These calculated values have been blurred a little, so none is exact

Formula	Case	Method	Remark	Result
monoclinic HfO2	N at an interstitial site immediately neighbouring substitutional Sn on the Hf site	approximate HSE06	Sn_Hf–N_i(+5) may not be converged	ε(+5/+3) referenced to the valence band edge 0.56 eV
m-ZrO2	interstitial H	approximate HSE06	-	position of the +1/-1 level above the VBM 4.4 eV